# ML estimates for possibly hypothetical materials (not simulated directly)

With ML-r²SCANh, we obtain for CuCa28AuAl2O32 (Cmmm) an estimated band gap E$_g$ of 2.01 eV.

Calculations on FeGaSe (P21/c) with ML-r2SCAN yield a clamped-ion dielectric permittivity ε(∞) of 19.9.

Calculations on a ScAl$_3$C$_3$(0001) [P6$_3$/mmc]/CaMoO$_4$(001) [I4$_1$/a] stack with ML-r²SCAN+rVV10 with HSE06 band edges yield a valence band offset ΔE$_v$ (positive if lower in CaMoO$_4$) of 4.61 eV.

With ML-r2SCAN, we obtain for the (0001) facet of HfTi$_2$S$_3$ (P$\bar{6}$m2) a WF of 4.95 eV.

Calculations on a Mg-for-Al substitution (MgAl) in LiAlSe₂ (Pna2₁, orthorhombic) with ML-r²SCAN+rVV10 with HSE06 band edges (remark: further charges may be stable) yield a (0/-) level relative to the valence band maximum of 0.85 eV.

Calculations on Fe(110) [Im$\bar{3}$m] on Ag$_2$SiS$_3$(10$\bar{1}$) [P2$_1$/c] with ML-r²SCAN+rVV10 (remark: this method failed a lab check) yield an ideal work of separation (W$_{sep}$) of 1.89 J/m2.

Calculations on La$_2$O$_3$(110) [Ia$\bar{3}$] on ZrSiO$_4$(100) [I4$_1$/amd] with ML-r²SCAN+rVV10 (remark: this method failed a lab check) yield an ideal work of separation (W$_{sep}$) of 1.33 J/m2.

With ML-r²SCAN+rVV10, we obtain for non-crystalline Zr$_{21.3}$Zn$_{14.7}$Al$_{2.7}$O$_{61.3}$ (remark: a learned potential made the glass) a formation energy per atom of -3.02 eV atom⁻¹.

With ML-r²SCAN+rVV10, we obtain for non-crystalline Ti$_{19.1}$Sn$_{6.3}$W$_6$O$_{68.7}$ (remark: a learned potential made the glass) an E-modulus of 96 GPa.

Calculations on Mg$_8$In$_2$Sb (C2/m) with ML-r2SCAN yield a heat of formation of -0.10 eV atom⁻¹.

Calculations on the (10$\bar{1}$1) facet of TiFeP (P$\bar{6}$2m) with an ML model of the study of adsorption in HSE06 (starting from r²SCAN's structures) yield a DFT-HSE06 adsorption energy of atomic sulfur of -2.87 eV.

Calculations on Nb$_2$O$_5$ (C2/c) with ML-r²SCANh yield a static k value of 35.4.

Calculations on a film of Pd(100) [Fm$\bar{3}$m] on 4H SiC(0001)A with ML-r²SCAN+rVV10 with HSE06 band edges (remark: this method failed a lab check) yield an electron injection barrier of 1.83 eV.

With ML-r2SCAN, we obtain for Li$_{13}$B$_2$Se$_3$F$_{13}$ (Pm$\bar{3}$m) (at T = 300 K) a lattice thermal conductivity without isotope scattering of 1.84 W/m·K.

Calculations on Cs3MoF6 (Fm-3m) with ML-r²SCAN+U yield a hole effective mass of 28.1 mₑ.

With ML-LDA, we obtain for Ta$_2$Te$_2$Se$_3$S$_3$ (P4) a bulk modulus B of 34.5 GPa.